Estimates for ideal, clean interfaces

Fm-3m TiN(100) on Pm-3m LaSn3(100) / surrogate r²SCAN+rVV10 / work of separation (WoS): 1.11 J/m²
Rh(001) on Y2SiO5(001) (X2 oxyorthosilicate structure) / surrogate r²SCAN+rVV10 (remark: this method failed a lab check: a work of adhesion's change between two substrates) / interfacial cleavage energy: 1.3 J/m²